{"formula": "Zr2HGa3", "sg": "No. 194", "case": "(21-30) slab", "xc": "ML-r2SCAN", "work function [eV]": 4.07}
{"formula": "Cd2Er3Cl", "sg": "No. 15", "xc": "ML-vdW-DF3-opt2", "ΔE_f [eV per atom]": -0.71}